Machine-learning estimates, not calculations

With estimated HSE06, we obtain for S on O's site next to Ti on In's site in c-In2O3 a binding energy associated with S_O(+2) + Ti_In(+1) → S_O–Ti_In(+3) of -0.32 eV. With ML-estimated HSE06, we obtain for one Hf atom in place of a host Mg atom with substitutional Li on the Mg site as its nearest neighbour in MgO (space group Fm-3m) (remark: shallow levels aren't counted) a thermodynamic 0/-1 level above the valence band of 6.17 eV. With ML-predicted HSE06, we obtain for Na on Sn's site next to Sn on O's site in tetragonal SnO (remark: shallow levels aren't counted) a transition level above valence band (+4/+3) of 0.38 eV. Calculations on Hf_Si + V_Si complex [+2] in SiC (space group P63mc) (4H) with surrogate r2SCAN yield a hopping barrier for long-range diffusion of 5.26 eV. Calculations on the I_As-Te_As pair in CuAu-I ordered InGaAs2 (space group P-4m2) (an ordered alloy) with estimated HSE06 yield a binding energy (positive if they attract) (Fermi level at the conduction band's bottom) of -0.59 eV. Calculations on I on interstitial sites carrying total charge +1 in Cu2O (space group Pn-3m) (cuprite) with estimated r2SCAN yield a migration enthalpy of 0.4 eV. With estimated HSE06, we obtain for Pt on the C sublattice immediately neighbouring Te substituting for C in cubic diamond (C) a fixed-charge binding energy for Pt_C(-1) + Te_C(+1) → Pt_C–Te_C(0) of 4.78 eV. Calculations on B on the Hf sublattice as a nearest neighbour of substitutional K on the Hf site in polar orthorhombic HfO2 with ML-estimated HSE06 yield a pair binding energy at total charge -1 of 2.11 eV. Calculations on the nearest-neighbour pair of S on the O sublattice and Zr on the Al sublattice in α-Al2O3 with surrogate HSE06 (remark: shallow levels aren't counted) yield a +5/+3 ionization level above the VBM of 0.2 eV. Calculations on the S_Te-Sn_Cd complex in zinc-blende CdTe with surrogate HSE06 yield a reaction energy gain for S_Te(0) + Sn_Cd(0) → S_Te–Sn_Cd(0) of 0.43 eV. Calculations on Sb interstitial [+1] in ZnTe (space group F-43m) (zinc-blende) with estimated r2SCAN yield a migration barrier of 0.54 eV. Calculations on Al at a Zn site paired with a N atom occupying an O site in wurtzite ZnO with ML-predicted HSE06 yield a neutral binding energy of 1.99 eV. With ML-estimated HSE06, we obtain for a complex of a Lu atom occupying a Ge site and Zn on the Ge site in diamond-cubic Ge (space group Fd-3m) (remark: shallow levels aren't counted) a thermodynamic charge transition level (0/-1) from the valence band of 0.17 eV. Calculations on the F interstitial immediately neighbouring one Mn atom in place of a host Hf atom in Hf0.5Zr0.5O2 in hafnia's polar orthorhombic form, with Hf and Zr in alternate (001) planes with ML-predicted HSE06 (remark: shallow levels aren't counted) yield a ε(-3/-4) measured down from the conduction band edge of 0.76 eV. With ML-estimated HSE06, we obtain for the first-neighbour pair formed by an extra Fe atom between lattice sites and one F atom in place of a host O atom in β-Ga2O3 a binding energy (positive if they attract) (F_O(+1) + Fe_i(0) → F_O–Fe_i(+1)) of 0.15 eV. With surrogate DFT-HSE06, we obtain for a pair made of an interstitial vanadium atom and Be incorporated on the Si sublattice in quartz (silicon dioxide) (space group P3_221, trigonal) (remark: shallow levels aren't counted) a (-/0) defect level above the top of the valence band of 4.19 eV. With estimated HSE06, we obtain for a nearest-neighbor pair of Sn on the Ti site and N substituting for O in anatase TiO2 (remark: shallow levels aren't counted) a (+5/-1) level measured from the valence band maximum of 2.13 eV. Calculations on Cl on P's site next to W on In's site in zinc-blende InP (space group F-43m) with ML-HSE06 yield a complex binding energy for total charge +3 of -0.04 eV. With estimated HSE06, we obtain for the B_Ce-Hf_Ce pair in fluorite CeO2 a binding energy (positive if they attract) (between neutral defects) of 0.38 eV. Calculations on the La_Si-V_Si complex in hafnon, HfSiO4 with ML-estimated HSE06 (remark: shallow levels aren't counted) yield a -4/-5 ionization level above the VBM of 3.64 eV. Calculations on the Sb_Sn-Sr_Sn complex in rutile SnO2 with estimated HSE06 (remark: shallow levels aren't counted) yield a E(+2/+1) − E_VBM of 0.03 eV. With ML-predicted HSE06, we obtain for the 1NN complex of Cl at an interstitial site with substitutional Sn on the Ga site in wurtzite GaN (space group P63mc) a Fermi-level-dependent binding energy at the valence band's top of -0.61 eV. Calculations on the Be_Mo-Zr_Mo pair in bulk 2H-MoS2 with ML-HSE06 (remark: shallow levels aren't counted) yield a -2/-3 level relative to the VBM of 1.2 eV. With ML-HSE06, we obtain for the C_S-F_S pair in bulk 2H-WS2 a Fermi-level-dependent binding energy at the valence band's top of 0.28 eV. Calculations on substitutional iron on the beryllium sublattice paired with interstitial potassium in wurtzite BeO with surrogate HSE06 yield a pair binding energy for a Fermi level at mid-gap of 0.22 eV. With surrogate r2SCAN, we obtain for Nb_Zr with a neighbouring V_Zr, q = -3 in tetragonal ZrO2 an energy barrier for diffusion (excluding formation) of 3.31 eV. With ML-HSE06, we obtain for interstitial N next to interstitial O in zinc-blende GaSb (space group F-43m) a binding energy (positive if they attract) (N_i(-1) + O_i(0) → N_i–O_i(-1)) of 0.48 eV. With ML-predicted r2SCAN, we obtain for interstitial fluorine diffusion in Nb (space group Im-3m) (bcc) a kinetic barrier to long-range diffusion of 0.57 eV. With ML-estimated HSE06, we obtain for the C_N-Mn_Al complex in wurtzite AlN (remark: shallow levels aren't counted) a 0/-1 level relative to the VBM of 2.3 eV. Calculations on a single Li interstitial adjacent to a single Pt atom replacing Si in SiGe, ordered as zinc blende (the real alloy is random) with ML-predicted HSE06 yield an energy lowering upon pairing, Pt_Si(0) + Li_i(+1) → Pt_Si–Li_i(+1) of 0.31 eV. Calculations on interstitial Li next to interstitial O in h-BN (space group P63/mmc) with ML-HSE06 yield a binding energy for E_F pinned at the valence band's top of 0.52 eV. With estimated HSE06, we obtain for interstitial Cu next to interstitial Fe in silicon a complex binding energy with E_F at mid-gap of 0.15 eV.